Output of a DFT surrogate for real and hypothetical materials

crystal	space group	system	theory	remark	result
NaSrSnNbO6	No. 216	at 300 K	ML-DFT (r2SCAN)	-	isotope-pure lattice thermal conductivity (LTC) 4.1 W m⁻¹ K⁻¹
β-(InxGa1−x)2O3 (x = 0.25)/β-Ga2O3 interface, (−201) orientation, at the in-plane lattice constant of β-Ga2O3	-	-	an ML model of a dielectric-dependent hybrid+SOC	this method failed a lab check	Ev(β-In0.5Ga1.5O3) - Ev(β-Ga2O3) 0.31 eV
GaTe	No. 82	-	ML-r2SCAN and r2SCAN+rVV10	-	electronic part of the relative permittivity (εel) 9.2
K2HgP2O7	C2/c	-	ML-hybrid DFT (HSE06)	-	electronic part of the relative permittivity (εel) 2.65
Li2CuSnBS5	No. 20	-	ML-r2SCAN+rVV10	-	r2SCAN-BTE orientationally averaged lattice thermal conductivity at 300 K in the isotopically pure limit 3.5 W m⁻¹ K⁻¹
a-Y2O3-TiO2-Ta2O5 (23 mol% TiO2 and 4.4 mol% Ta2O5, balance Y2O3)	-	-	ML-DFT (r2SCAN)	a learned potential made the glass	εs 19.9
amorphous Fe70Zr15P6Ta9	-	-	ML-DFT (r2SCAN)	a learned potential made the glass	energy of formation -0.02 eV per atom
CdMg3As2N6	P21	(011) surface	ML-r2SCAN+rVV10	-	VBM depth below vacuum 4.79 eV
a-As48S41Sb11	-	-	ML-r2SCAN+D3	a learned potential made the glass	predicted band gap excluding tail states 1.66 eV
K2MgZnF6	Fm-3m	-	ML-r2SCAN+rVV10	-	bulk modulus K 85 GPa
Fm-3m Li2Te(110) on Fm-3m Li2S(111)	-	-	ML-r2SCAN+rVV10 with HSE06 band edges	-	Ev(Li2Te) - Ev(Li2S) 0.82 eV
ScMn2	No. 227	-	ML-DFT (r2SCAN)	-	bulk modulus K 62 GPa
Ga2SiO4	No. 51	-	ML-DFT (r2SCAN)	-	formation energy from the elements -2.19 eV per atom
Si1−xGex (x = 0.9375)/Si1−xSnx (x = 0.0625) interface, (110) orientation, at the in-plane lattice constant of Si0.8125Ge0.1875	-	-	ML-HSE06+SOC	this method failed a lab check	Ev(Si0.0625Ge0.9375) - Ev(Si0.9375Sn0.0625) 0.73 eV
VRe2O9	Cmc21	(021) surface, from the bulk band edges	ML-DFT (r2SCAN)	-	VBM depth below vacuum 7.66 eV
Cs2LiMn(CN)6	No. 225	-	ML-DFT (r2SCAN)	-	formation energy from the elements -0.26 eV per atom
DyY17SiGe2Bi6O42	No. 1	-	ML-r2SCANh	-	formation energy from the elements -3.09 eV per atom
amorphous Ta2O5-doped In2O3 (2 mol% Ta2O5)	-	-	ML-r2SCAN+rVV10	a learned potential made the glass	density ρ 6.94 g/cm³
GeSe	No. 62	-	ML-optB88-vdW	-	formation energy from the elements -0.24 eV per atom
MgBe2ZnAu4Se7	No. 2	-	ML-DFT (r2SCAN)	-	static relative permittivity 10.1
C49-TiSi2 contact to Ga2AsP(001)	-	-	ML-DFT (r2SCAN)	-	interfacial energy 0.72 J/m^2
ZrCu5 (010) surface	No. 65	-	ML-RPBE	-	energy of adsorption of OH (GGA-RPBE) -1.01 eV
Ca2RhF8	No. 146	-	ML-DFT (r2SCAN)	-	mh* 22.5 m0
Li5MgPb3	No. 156	neutral missing lead atom (VPb), Pb-rich	ML-DFT (r2SCAN)	-	defect formation enthalpy ΔHf 1.00 eV